Estimates for ideal, clean interfaces

ML-predicted r2SCAN+rVV10 run on tetragonal MgAs4(100) on a M'-GdTaO4(001) substrate finished: interface separation energy = 0.6 J m-2
ML-predicted r2SCAN+rVV10 run on cubic NdB6(111) on a xenotime TbPO4(110) substrate (remark: this method failed a lab check: work of separation) finished: interface separation energy = 1.3 J m-2
ML-predicted r2SCAN+rVV10 run on cubic PbTe(100) on an orthorhombic Ag2SiO3(001) substrate finished: interface separation energy = 1.1 J m-2
ML-predicted r2SCAN+rVV10 run on L12 VRh3(110) on a kesterite Cu2ZnSnS4(100) substrate (remark: this method failed a lab check: work of separation) finished: interface separation energy = 2.7 J m-2
ML-predicted r2SCAN+rVV10 run on cubic AcH2(111) on a cubic Sc3InN(111) substrate finished: interface separation energy = 1.7 J m-2
ML-predicted r2SCAN+rVV10 run on I4/mmm OsAl2(001) on P-4m2 InGaSb2(100) [zincblende (110)] finished: interface separation energy = 1.4 J m-2
ML-predicted r2SCAN+rVV10 run on tetragonal Ti5Se4(110) on a cubic LaMg(110) substrate finished: interface separation energy = 1.6 J m-2
ML-predicted r2SCAN+rVV10 run on Cmcm HfGe2(010) on C2/c Bi2Ti4O11(100) (remark: this method failed a lab check: work of separation) finished: interface separation energy = 0.9 J m-2
ML-predicted r2SCAN+rVV10 run on cubic BeSe(110) on an orthorhombic Gd3NbO7(100) substrate finished: interface separation energy = 1.6 J m-2
ML-predicted r2SCAN+rVV10 run on monoclinic Hf2Te(001) on a rhombohedral KErS2(10-11) substrate (remark: this method failed a lab check: work of separation) finished: interface separation energy = 0.8 J m-2
ML-predicted r2SCAN+rVV10 run on Ag(001) on LaInO3(001) (orthorhombic perovskite structure) (remark: this method failed a lab check: a work of adhesion's change between two substrates) finished: work of interfacial separation per unit area = 1 J m-2
ML-predicted r2SCAN+rVV10 run on cubic TmAu(110) on a cubic HfB12(110) substrate finished: interface separation energy = 3.5 J m-2
ML-predicted r2SCAN+rVV10 run on hexagonal Ti(0001) on a tetragonal Mn2Au(001) substrate finished: interface separation energy = 3.9 J m-2
ML-predicted r2SCAN+rVV10 run on A15 Nb3Au(100) on a kesterite Cu2ZnSnS4(100) substrate (remark: this method failed a lab check: work of separation) finished: interface separation energy = 3.1 J m-2
ML-predicted r2SCAN+rVV10 run on β-BaCu4S3(010) on a rhombohedral Al6Ge5(11-20) substrate finished: interface separation energy = 0.8 J m-2
ML-predicted r2SCAN+rVV10 run on L12 ScRh3(110) on a rhombohedral CaPtF6(01-12) substrate (remark: this method failed a lab check: work of separation) finished: interface separation energy = 2.8 J m-2
ML-predicted r2SCAN+rVV10 run on I4/mcm Ta2Si(211) on F-43m AlSb(100) (remark: this method failed a lab check: work of separation) finished: interface separation energy = 2.3 J m-2
ML-predicted r2SCAN+rVV10 run on P-3m1 Ag2F(01-11) on I41/amd Mo2N(001) finished: interface separation energy = 2.4 J m-2
ML-predicted r2SCAN+rVV10 run on orthorhombic Ni2Ge(101) on a bcc Ta(110) substrate finished: interface separation energy = 4.5 J m-2
ML-predicted r2SCAN+rVV10 run on P21/m HfS3(001) on Pm-3m CsBr(110) finished: interface separation energy = 0.3 J m-2
ML-predicted r2SCAN+rVV10 run on Fm-3m Ir(110) on P63/mmc K3Bi(0001) (remark: this method failed a lab check: work of separation) finished: interface separation energy = 1.5 J m-2
ML-predicted r2SCAN+rVV10 run on rhombohedral Bi(0001) on an orthorhombic Mo2C(010) substrate finished: interface separation energy = 1.7 J m-2
ML-predicted r2SCAN+rVV10 run on palmierite-type Ba3V2O8(01-12) on an orthorhombic P(010) substrate finished: interface separation energy = 0.3 J m-2
ML-predicted r2SCAN+rVV10 run on P-3m1 PtSe2(0001) on Pm-3m ZrRh3(110) finished: interface separation energy = 2 J m-2